Machine-learning estimates, not calculations

[estimated r2SCAN+rVV10] α-Pt₂Si (101)/orthorhombic Pt₂Ge₃ (100) interface: interface separation energy = 2.62 J m⁻²
[estimated r2SCAN+rVV10] monoclinic BaBiO₃ (010)/SiC (110) [F-43m] interface: interface separation energy = 2.66 J m⁻²
[estimated r2SCAN+rVV10] hexagonal V₂AlC (0001)/C15 NdMg₂ (100) interface: interface separation energy = 3 J m⁻²
[estimated r2SCAN+rVV10] cubic Pd₃Sn (110)/cubic Ca (100) interface: interface separation energy = 3.02 J m⁻²